Predictions of a model fitted to DFT (not simulated directly):

junction between HgxMg1−xTe (x = 0.0625) and indium antimonide, pseudomorphic on InSb(001)
functional: ML-HSE06 with spin–orbit coupling
remark: this method failed a lab check
hole barrier from the first layer into the second: -1.29 eV

Li5Ca in P6/mmm
functional: ML-DFT (r2SCAN)
formation energy: 0.00 eV/atom

Li3NbO4 in I-43m, O vacancy, in the growth that favours it most
functional: ML-r2SCAN with HSE06 band edges
remark: further charges may be stable
formation energy with Fermi level in mid gap: -0.14 eV

junction between β-(AlxGa1−x)2O3 (x = 0.625) and β-(AlxGa1−x)2O3 (x = 0.25), pseudomorphic on β-Al1.25In0.5Ga0.25O3(−201)
functional: an ML model of a dielectric-dependent hybrid with spin–orbit coupling
remark: this method failed a lab check
electron barrier from the first layer into the second: -0.68 eV

crystalline Ta3V/a-HfO2 interface
functional: ML-DFT (r2SCAN)
remark: a learned potential made the glass
unrelaxed work of separation: 3.44 J/m²

Pr4CoSn8 in Pmm2
functional: ML-DFT (r2SCAN)
remark: 4f levels left out
predicted band gap: 0.00 eV

Si-Ta-Al-O-N glass (cation ratio Si:Ta:Al = 55:39:6, N/(N+O) = 0.31)
functional: ML-hybrid DFT (HSE06)
remark: a learned potential made the glass
predicted gap with tail states: 3.38 eV

bilayer IrC2O2S2
functional: ML-r2SCAN+rVV10
remark: this method failed a lab check
work of separation: 0.232 J/m²

Rb3Na2SrCdBi3 in P1
functional: ML-hybrid DFT (HSE06)
predicted band gap: 0.68 eV

ordered Ba1.8Sr1.2W2N6 in Imm2
functional: ML-DFT (r2SCAN)
hole mass: 3.4 m_e

C11H10BF2IN2 in P-1, (001) surface
functional: ML-DFT (r2SCAN)
surface energy: 0.03 J/m2

ordered Hf0.25Ti0.75O2 in P1, (001) face
functional: ML-r2SCAN+rVV10
surface energy: 1.33 J/m2